Properties predicted by machine learning (not simulated directly).

formula  symmetry  functional  C66 [GPa]
Ba3BiAg4  I4/mmm  ML-r²SCAN+rVV10  15.7
Zr3Al2ZnFeIrPd  P2/m  ML-r2SCAN  71.6
Zr5PdPt4  P4122  ML-r2SCAN  61.4
SrMg6Ge2  P4/mmm  ML-r2SCAN  31.4
Cr3Se3N  Cm  ML-r2SCAN  55.1
AgGa5Si  P4/mmm  ML-r2SCAN  16.4
Sr2CaSi3P2O13  P-1  ML-r2SCAN  41.1
Sr2ZnInP  P21/m  ML-r²SCAN+rVV10  19.2
Zr3C2N  Immm  ML-r2SCAN  182.9
BaLi2GeTe4  I222  ML-r2SCAN  14.5
Hf4IrPd3  P4/mmm  ML-r2SCAN  38.2
Sc2SiO  Pnma  ML-r2SCAN  67.1
ZrGe2O6  P1  ML-r2SCAN  45.2
Ta2MnGa2Pt9W4  Cmcm  ML-r2SCAN  102.7
Fe3Cu4Si4  Immm  ML-r2SCAN  94.5
Te2Ge  P4/nmm  ML-r2SCAN  27.2
Au8Ga  Immm  ML-r2SCAN  12.6
Yb2YRhO6  P21/c  ML-r2SCAN  91.4
Pt6InP  P4/mmm  ML-r2SCAN  74.0
ScAuIn2  I4/mmm  ML-r2SCAN  37.6
ZrVIn  Imma  ML-r2SCAN  60.2
Ru2CoP  I4/mmm  ML-r2SCAN  151.8
Ca8Pu5Se  I-4  ML-r²SCAN+rVV10  15.8
Ga2Bi5  Cmc21  ML-r²SCAN+rVV10 and r²SCAN  10.0
Hf2ScPd3  P4/mmm  ML-r2SCAN  41.0
La2Rh2CuSn3  Amm2  ML-r2SCAN  48.0
Mg6TiAl24Au  P4/mmm  ML-r2SCAN  44.4
Ta4WV3  Pmmm  ML-r2SCAN  72.8
MgZrCo  Cmcm  ML-r2SCAN  39.2
Th2Re2Si2C  C2/m  ML-r2SCAN  80.8
BaH8C14N4O4F4  P-1  ML-r²SCAN+rVV10  7.9
HfTh6Nb  Amm2  ML-r2SCAN  31.1